Rough figures, taken from calculations and perturbed at random.

For the Ge-site In impurity in the amorphous overlayer of the Ti₀.₅₀(Si,Ge)0.50/Si₀.₅Ge₀.₅ contact (wide sample #4, site #11, neighbors Ti ×4, Ge ×2, Si ×1), the electron SBH shift at the approximate r2SCAN (VASP, relaxed, k points: 3, spin orbit: False) level of theory is about -0.02 eV.
For indium in hexagonal close-packed cobalt at 600 K, the minimum segregation energy expected from approximate r2SCAN meta-GGA is -0.32 eV.
Based on approximate r2SCAN+rVV10 with HSE06 band edges, the ΦBn for the Sn (100)/Pb-terminated tetragonal perovskite-structured PbTiO₃ (100) interface is estimated at 1.57 eV.
According to approximate r2SCAN+rVV10 with HSE06 band edges, the CBO (HfO₂ − Ga₂S₃) for a P4₂/nmc HfO₂ (101)/Cc Ga₂S₃ (010) stack equals 0.91 eV.
Question: For a Fm3̄m DyH₂ (111)/C2/c SrSiO₃ (101̄) Schottky contact (remark: this method failed a lab check: a barrier's change between two metals on one substrate; 4f levels left out), what is the ΦBp in approximate r2SCAN+rVV10 with HSE06 band edges? Answer: about 5.7 eV.
